SrZr0.75Sn0.25O3/Ba0.5Ca0.5Zr0.25Hf0.75O3 on PbSnO3(001)
functional: an ML model of a dielectric-dependent hybrid with spin–orbit coupling
remark: this method failed a lab check
CBO (second layer relative to the first layer): -0.37 eV

junction between β-(Al0.375Ga0.625)2O3 and β-Al1.25In0.25Ga0.5O3, coherently strained to (010)-oriented β-Al1.25Ga0.75O3
functional: an ML model of a dielectric-dependent hybrid with spin–orbit coupling
remark: this method failed a lab check
CBO (second layer relative to the first layer): -0.11 eV

KTaO3/K0.5Na0.5TaO3 on AgTaO3(001)
functional: an ML model of a dielectric-dependent hybrid with spin–orbit coupling
remark: this method failed a lab check
CBO (second layer relative to the first layer): 0.16 eV

junction between β-(Al0.375Ga0.625)2O3 and β-AlGaO3, coherently strained to (010)-oriented β-Al0.75In0.5Ga0.75O3
functional: an ML model of a dielectric-dependent hybrid with spin–orbit coupling
remark: this method failed a lab check
CBO (second layer relative to the first layer): 0.30 eV

junction between β-Al0.75In0.5Ga0.75O3 and β-(Al0.75Ga0.25)2O3, coherently strained to (010)-oriented β-Al0.5In0.25Ga1.25O3
functional: an ML model of a dielectric-dependent hybrid with spin–orbit coupling
remark: this method failed a lab check
CBO (second layer relative to the first layer): 1.46 eV

junction between β-Al0.25In0.5Ga1.25O3 and β-AlIn0.25Ga0.75O3, coherently strained to (010)-oriented β-Al1.5In0.5O3
functional: an ML model of a dielectric-dependent hybrid with spin–orbit coupling
remark: this method failed a lab check
CBO (second layer relative to the first layer): 0.94 eV

junction between PbSn0.5Ti0.5O3 and Sr0.5Pb0.5TiO3, coherently strained to (001)-oriented KTaO3
functional: an ML model of a dielectric-dependent hybrid with spin–orbit coupling
remark: this method failed a lab check
CBO (second layer relative to the first layer): -0.38 eV

junction between SrHf0.5Ti0.5O3 and Ca0.5Pb0.5SnO3, coherently strained to (001)-oriented AgNb0.75Sb0.25O3
functional: an ML model of a dielectric-dependent hybrid with spin–orbit coupling
remark: this method failed a lab check
CBO (second layer relative to the first layer): -0.29 eV

junction between Ca0.5Pb0.5GeO3 and K0.5Na0.5Ta0.25Nb0.75O3, coherently strained to (001)-oriented Ba0.5Pb0.5TiO3
functional: an ML model of a dielectric-dependent hybrid with spin–orbit coupling
remark: this method failed a lab check
CBO (second layer relative to the first layer): 0.72 eV

junction between LaLuO3 and Ba0.5Sr0.5HfO3, coherently strained to (001)-oriented La0.5Bi0.5In0.5Y0.5O3
functional: an ML model of a dielectric-dependent hybrid with spin–orbit coupling
remark: this method failed a lab check
CBO (second layer relative to the first layer): -1.45 eV

PbHfO3/BiIn0.25Sc0.75O3 on K0.5Ag0.5NbO3(001)
functional: an ML model of a dielectric-dependent hybrid with spin–orbit coupling
remark: this method failed a lab check
CBO (second layer relative to the first layer): 0.58 eV

junction between β-(Al0.625Ga0.375)2O3 and β-(Al0.25Ga0.75)2O3, coherently strained to (010)-oriented β-Al1.5Ga0.5O3
functional: an ML model of a dielectric-dependent hybrid with spin–orbit coupling
remark: this method failed a lab check
CBO (second layer relative to the first layer): -0.89 eV

Ba0.5Sr0.5TiO3/SrSnO3 on NaNbO3(001)
functional: an ML model of a dielectric-dependent hybrid with spin–orbit coupling
remark: this method failed a lab check
CBO (second layer relative to the first layer): 0.42 eV

junction between SrSn0.25Ti0.75O3 and SrTiO3, coherently strained to (001)-oriented YAl0.25Lu0.75O3
functional: an ML model of a dielectric-dependent hybrid with spin–orbit coupling
remark: this method failed a lab check
CBO (second layer relative to the first layer): -0.06 eV

junction between SrHf0.75Ti0.25O3 and PbZrO3, coherently strained to (001)-oriented PbZrO3
functional: an ML model of a dielectric-dependent hybrid with spin–orbit coupling
remark: this method failed a lab check
CBO (second layer relative to the first layer): -0.21 eV

junction between β-Al0.25In0.25Ga1.5O3 and β-Al1.25In0.5Ga0.25O3, coherently strained to (001)-oriented β-Al0.5Ga1.5O3
functional: an ML model of a dielectric-dependent hybrid with spin–orbit coupling
remark: this method failed a lab check
CBO (second layer relative to the first layer): 0.41 eV

junction between CaHf0.25Ti0.75O3 and KTaO3, coherently strained to (001)-oriented SrTiO3
functional: an ML model of a dielectric-dependent hybrid with spin–orbit coupling
remark: this method failed a lab check
CBO (second layer relative to the first layer): -0.37 eV

junction between β-Al0.25In0.25Ga1.5O3 and β-AlGaO3, coherently strained to (001)-oriented β-Al1.25Ga0.75O3
functional: an ML model of a dielectric-dependent hybrid with spin–orbit coupling
remark: this method failed a lab check
CBO (second layer relative to the first layer): 1.07 eV

junction between BaTiO3 and BiYO3, coherently strained to (001)-oriented SmScO3
functional: an ML model of a dielectric-dependent hybrid with spin–orbit coupling
remark: this method failed a lab check
CBO (second layer relative to the first layer): 1.35 eV

junction between Ba0.5Pb0.5ZrO3 and KTaO3, coherently strained to (001)-oriented LaScO3
functional: an ML model of a dielectric-dependent hybrid with spin–orbit coupling
remark: this method failed a lab check
CBO (second layer relative to the first layer): -1.13 eV

junction between β-AlGaO3 and β-(Al0.375Ga0.625)2O3, coherently strained to (010)-oriented β-Al0.25Ga1.75O3
functional: an ML model of a dielectric-dependent hybrid with spin–orbit coupling
remark: this method failed a lab check
CBO (second layer relative to the first layer): -0.32 eV

junction between SrSnO3 and NaTaO3, coherently strained to (001)-oriented SrHf0.5Ti0.5O3
functional: an ML model of a dielectric-dependent hybrid with spin–orbit coupling
remark: this method failed a lab check
CBO (second layer relative to the first layer): 0.19 eV

Sr0.5Pb0.5Zr0.5Sn0.5O3/LaAl0.5Sc0.5O3 on NdScO3(001)
functional: an ML model of a dielectric-dependent hybrid with spin–orbit coupling
remark: this method failed a lab check
CBO (second layer relative to the first layer): 1.38 eV

junction between PbGeO3 and KNbO3, coherently strained to (001)-oriented SrTiO3
functional: an ML model of a dielectric-dependent hybrid with spin–orbit coupling
remark: this method failed a lab check
CBO (second layer relative to the first layer): 1.25 eV

junction between β-(Al0.375Ga0.625)2O3 and β-(Al0.75Ga0.25)2O3, coherently strained to (010)-oriented β-Ga2O3
functional: an ML model of a dielectric-dependent hybrid with spin–orbit coupling
remark: this method failed a lab check
CBO (second layer relative to the first layer): 0.69 eV

SrTiO3/CaHf0.25Ti0.75O3 on LSAT(001)
functional: an ML model of a dielectric-dependent hybrid with spin–orbit coupling
remark: this method failed a lab check
CBO (second layer relative to the first layer): 0.25 eV

junction between LaAl0.25Sc0.75O3 and Ba0.5Ca0.5ZrO3, coherently strained to (001)-oriented SrZrO3
functional: an ML model of a dielectric-dependent hybrid with spin–orbit coupling
remark: this method failed a lab check
CBO (second layer relative to the first layer): -1.13 eV

junction between Ca0.5Pb0.5SnO3 and KTa0.5Sb0.5O3, coherently strained to (001)-oriented SrTiO3
functional: an ML model of a dielectric-dependent hybrid with spin–orbit coupling
remark: this method failed a lab check
CBO (second layer relative to the first layer): 0.64 eV

junction between Ca0.5Pb0.5ZrO3 and PbZr0.25Ti0.75O3, coherently strained to (001)-oriented NdGaO3
functional: an ML model of a dielectric-dependent hybrid with spin–orbit coupling
remark: this method failed a lab check
CBO (second layer relative to the first layer): -1.98 eV

junction between SrTi0.75Ge0.25O3 and AgNbO3, coherently strained to (001)-oriented SrSn0.25Ti0.75O3
functional: an ML model of a dielectric-dependent hybrid with spin–orbit coupling
remark: this method failed a lab check
CBO (second layer relative to the first layer): -0.68 eV

SrHf0.5Ti0.5O3/BaSnO3 on Ca0.5Pb0.5SnO3(001)
functional: an ML model of a dielectric-dependent hybrid with spin–orbit coupling
remark: this method failed a lab check
CBO (second layer relative to the first layer): -1.61 eV

junction between BiGaO3 and SrGeO3, coherently strained to (001)-oriented GdScO3
functional: an ML model of a dielectric-dependent hybrid with spin–orbit coupling
remark: this method failed a lab check
CBO (second layer relative to the first layer): -1.73 eV